Estimates for ideal, clean interfaces

Calculations on a Cu (111)/Sr2NI (11-20) junction with ML-estimated r2SCAN+rVV10 (remark: this method failed a lab check: work of separation) yield a work of separation of 1.01 J/m².
With ML-estimated r2SCAN+rVV10, we obtain for a Bi4O7 (010)/SnTe (111) junction a work of separation of 1.27 J/m².
With ML-estimated r2SCAN+rVV10, we obtain for a MgAu (110)/RuB2 (110) junction a work of separation of 2.74 J/m².
With ML-estimated r2SCAN+rVV10, we obtain for a NiSi2 (111)/Ca3SiO (110) junction (remark: this method failed a lab check: work of separation) a work of separation of 1.76 J/m².
Calculations on a NdPt2 (100)/LaMg (110) junction with ML-estimated r2SCAN+rVV10 yield a work of separation of 2.71 J/m².
With ML-estimated r2SCAN+rVV10, we obtain for K (110)/Ti-terminated Ti2AlC (0001) (remark: this method has passed no lab check, and failed one on pairs that react) a work of separation of 0.92 J/m².
Calculations on Al3Sc (111)/HfGeO4 (112) with ML-estimated r2SCAN+rVV10 (remark: this method failed a lab check: a work of adhesion's change between two substrates) yield a work of separation of 2.24 J/m².
Calculations on Ba (110)/N-terminated ε-TaN-structured TaN (11−21) with ML-estimated r2SCAN+rVV10 (remark: this method has passed no lab check, and failed one on pairs that react) yield a work of separation of 2.26 J/m².
With ML-estimated r2SCAN+rVV10, we obtain for Be (0001)/Ru-terminated RuSi (111) (remark: this method has passed no lab check, and failed one on pairs that react) a work of separation of 3.75 J/m².
Calculations on an Y3Ge4 (001)/WC (11-20) junction with ML-estimated r2SCAN+rVV10 yield a work of separation of 2.99 J/m².
With ML-estimated r2SCAN+rVV10, we obtain for a hexagonal MoTe2 (0001)/La4O4Se3 (110) junction a work of separation of 0.41 J/m².
Calculations on R-3m Sb(0001) on P312 SrGeTeO6(11-22) with ML-estimated r2SCAN+rVV10 (remark: this method failed a lab check: work of separation) yield a work of separation of 0.8 J/m².
Calculations on RuAl(110) on GaPO4(01−12) (berlinite structure) with ML-estimated r2SCAN+rVV10 (remark: this method failed a lab check: a work of adhesion's change between two substrates) yield a work of separation of 1.4 J/m².
With ML-estimated r2SCAN+rVV10, we obtain for I4/mcm Mo5Ge3(100) on Fm-3m Rh(100) a work of separation of 3.82 J/m².
Calculations on a cubic HfO2 (111)/KCl (110) junction with ML-estimated r2SCAN+rVV10 yield a work of separation of 0.48 J/m².
With ML-estimated r2SCAN+rVV10, we obtain for I-42d CuGaSe2(110) on Fm-3m PbSe(110) a work of separation of 0.43 J/m².
Calculations on a Fe4N (100)/Ti2O (01-11) junction with ML-estimated r2SCAN+rVV10 yield a work of separation of 3.92 J/m².
With ML-estimated r2SCAN+rVV10, we obtain for P63/mmc ZrNi3(10-10) on I-42d AgGaSe2(101) (remark: this method failed a lab check: work of separation) a work of separation of 2.29 J/m².
Calculations on I4/mmm MoSi2(001) on R-3m BaGeF6(10-10) with ML-estimated r2SCAN+rVV10 (remark: this method failed a lab check: work of separation) yield a work of separation of 0.76 J/m².
Calculations on a Pd7Se2 (10-1)/Y3TaO7 (010) junction with ML-estimated r2SCAN+rVV10 (remark: this method failed a lab check: work of separation) yield a work of separation of 1.09 J/m².
With ML-estimated r2SCAN+rVV10, we obtain for a Nb2C (100)/monoclinic BiVO4 (11-1) junction (remark: this method failed a lab check: work of separation) a work of separation of 2.41 J/m².
Calculations on a P (010)/4H SiC (10-10) junction with ML-estimated r2SCAN+rVV10 yield a work of separation of 1.37 J/m².
With ML-estimated r2SCAN+rVV10, we obtain for a Sn (101)/BiI3 (0001) junction (remark: this method failed a lab check: work of separation) a work of separation of 0.3 J/m².
With ML-estimated r2SCAN+rVV10, we obtain for CuZn (110)/YPO4 (100) (remark: this method failed a lab check: a work of adhesion's change between two substrates) a work of separation of 0.63 J/m².